| Formula | Symmetry | Functional | Remark | top zone-centre optical mode [1/cm] |
|---|---|---|---|---|
| Y9Zr4Ni3As3S17 | P1 | ML-r²SCAN | without LO-TO splitting | 357 |
| KNaTa2O6 | Immm | ML-PBE0 | without LO-TO splitting | 904 |
| Nd4Zr5GeS4O14 | P21 | ML-r²SCAN | without LO-TO splitting | 784 |
| RbInS2 | C2/c | ML-r2SCAN+rVV10 | without LO-TO splitting | 346 |
| SrMgF4 | Cmc21 | ML-r2SCAN+rVV10 | without LO-TO splitting | 546 |
| Li3Sc2O7 | Pm-3m | ML-r²SCAN | without LO-TO splitting | 983 |
| In3SMg3 | R-3 | ML-r2SCAN+rVV10 | without LO-TO splitting | 308 |
| ilmenite-type NaMgCl3 | - | ML-r²SCAN | without LO-TO splitting | 312 |
| Mn2Ge3O8 | P4332 | ML-r2SCAN+U | without LO-TO splitting | 754 |
| In6(AsF6)F6 | R-3 | ML-r²SCAN | without LO-TO splitting | 486 |
| Zr3O2N2I2 | P-3m1 | ML-r²SCAN | without LO-TO splitting | 712 |
| LiTl(NO3)2 | C2/c | ML-r²SCAN | without LO-TO splitting | 1419 |
| InHf3N5 | P-1 | ML-r²SCAN | without LO-TO splitting | 743 |
| Ni4W2O9 | I4/mmm | ML-r²SCAN | without LO-TO splitting | 828 |
| Cd4TeSe3 | Pmm2 | ML-r2SCAN+rVV10 | without LO-TO splitting | 187 |
| Am2CoO6 | Pc | ML-r²SCAN | without LO-TO splitting | 646 |
| C12H14CuAs4O5 | C2 | ML-r2SCAN+rVV10 | without LO-TO splitting | 3393 |
| HgBa2Se2 | R-3m | ML-r2SCAN+rVV10 | without LO-TO splitting | 146 |
| Ba2CuO2Br2 | I4/mmm | ML-r2SCAN+rVV10 | without LO-TO splitting | 440 |
| Ga16Al15Si2As31 | Cm | ML-r2SCAN+rVV10 | without LO-TO splitting | 402 |
| YAc3N4 | P2/c | ML-r²SCAN | without LO-TO splitting | 459 |
| BaU3Ti4NbO18 | Cm | ML-r2SCAN+U | without LO-TO splitting | 817 |
| Re3Si3CN2 | P63/mmc | ML-r²SCAN | without LO-TO splitting | 916 |
| V7Co4C4 | Immm | ML-r²SCAN | without LO-TO splitting | 744 |